Approximate values: calculated results with some random noise added.

[approximate r2SCAN+rVV10 with HSE06 band edges] The ΔEc (MoSeTe relative to Mo₀.₅W₀.₅Se₂) for the MoSeTe/W₀.₅Mo₀.₅Se₂ vdW heterojunction is about 0.00 eV.
Turning to the H interstitial at the interface between Ge and the Si(001) substrate (1.69 x 10^14 cm^-2), the approximate DFT-r2SCAN E_seg (from bulk Ge) amounts to about -0.25 eV.
With approximate HSE06 + SOC, the ΔEc (In₀.₆₈₇₅Al₀.₀₆₂₅Ga₀.₂₅Sb relative to InP₀.₁₂₅Sb₀.₈₇₅) for the InSb₀.₈₇₅P₀.₁₂₅/In₀.₆₈₇₅Al₀.₀₆₂₅Ga₀.₂₅Sb heterojunction on InSb(001) (remark: a layer has next to no gap) is about 0.18 eV.
With exchange and correlation described by approximate r2SCAN+rVV10 with HSE06 band edges, the ΔEc (LaOCl relative to WS₂) for the LaOCl/WS₂ vdW heterojunction is about 1.61 eV.
Entry for Ba₃V₂O₈(011̄2)/cubic La₂O₃(110): approximate r2SCAN+rVV10 with HSE06 band edges ΔEv (Ba₃V₂O₈ relative to La₂O₃) = -1.38 eV.
The approximate DFT-HSE06 data give the binding energy of the complex (positive if bound) for Fermi level in the middle of the gap for Si on C's site next to Ti on Si's site in 4H-SiC (P63mc) as 0.41 eV.
The value we adopt for the approximate DFT-r2SCAN relative energy of the most stable configuration found at 4.7 Å separation (q = 0, closest pair set to zero) of substitutional magnesium on the gallium site adjacent to substitutional oxygen on the arsenic site in zinc-blende GaAs (F4̄3m, cubic) is 1.3 eV.
Turning to PbZrO₃(011)/CaMg₂As₂(0001), the approximate r2SCAN+rVV10 with HSE06 band edges ΔEv (PbZrO₃ relative to CaMg₂As₂) amounts to about -2.20 eV.
With exchange and correlation described by approximate DFT-r2SCAN, the relative energy when substituting for As in the first GaAs atomic layer (main interface site = 0) for substitutional O on the As site at the Al₀.₅Ga₀.₅As/GaAs(001) interface (1.56 x 10^14 cm^-2) is 0.61 eV.
Approximate DFT-HSE06 predicts the metastable E_CBM - E(+5/+4) for substitutional sulfur on the oxygen site adjacent to a lithium interstitial in monoclinic Ga₂O₃ (remark: S_O–Li_i(+5) may not be converged) to be about 2.57 eV.
What does approximate r2SCAN with HSE06 band edges give for the electron Schottky barrier of a ZrVSi contact to 6H-SiC(0001) (remark: this method failed its lab check)? about 1.63 eV.
